ML estimates for known or invented materials.

Formula  Space group  Case  Functional  Remark  Result
RuO₂ on top of Ge(110)  -  -  ML-r²SCAN with HSE06 band edges  this method failed a lab check  Schottky barrier Φn 0.46 eV
Ti3CoSn4Se12  P-1  -  ML-r²SCAN  -  room-temperature resistivity 173 μΩ·cm
barium manganese oxide (Ba₃Mn₇O₁₀)  Pmmn  -  ML-r²SCAN+U  -  conduction-band effective mass 0.50 m0
cubic SrTe(100) on trigonal SnSe₂(0001)  -  -  ML-r²SCAN+rVV10  this method failed a lab check  work of interfacial separation 0.34 J/m^2
intermetallic LaIn₇Au  P4mm  -  ML-r²SCAN  -  room-temperature resistivity 33.2 μΩ·cm
Fm-3m NbN(100) on Pnma LaYO3(100)  -  -  ML-r²SCAN+rVV10 with HSE06 band edges  this method failed a lab check  Schottky barrier Φn 2.24 eV
GaGeF₅  Immm  -  ML-HSE06  -  estimated energy band gap 4.68 eV
RaYZn3ScO7  P63mc  -  ML-r²SCAN  -  estimated energy band gap 3.10 eV
junction between GaP₀.₁₈₇₅Sb₀.₈₁₂₅ and AlAs, (001) orientation, at the in-plane lattice constant of GaAs  -  -  ML-HSE06 + SOC  this method failed a lab check  conduction-band edge of AlAs above that of GaP₀.₁₈₇₅Sb₀.₈₁₂₅ -0.15 eV
NaH2SI  Pmma  -  ML-r²SCAN+rVV10  -  hole effective mass 1.49 m0
Ag2Mo2O7  P-1  N on O's site  ML-HSE06  further charges may be stable  charge-state transition level (1+/0) referenced to the VBM 0.49 eV
Pm-3n Nb3Ge(100) on P42/mnm SnO2(110)  -  -  ML-r²SCAN+rVV10 with HSE06 band edges  this method failed a lab check  Schottky barrier Φn -0.46 eV
FrCdCl3  Pnma  interstitial Cl  ML-HSE06  further charges may be stable  charge-state transition level (1+/0) referenced to the VBM 1.81 eV
yttrium gold silicide (Y₃Au₄Si₄)  Immm  -  ML-r²SCAN  -  bulk elastic modulus 118 GPa
Li2W2O7  P-1  Ni on W's site  ML-DD-RSH-CAM  further charges may be stable  charge-state transition level (1+/0) referenced to the VBM 2.35 eV
strontium copper selenide (SrCuSe₂)  P4/nmm  -  ML-r²SCAN  -  plasma energy 3.56 eV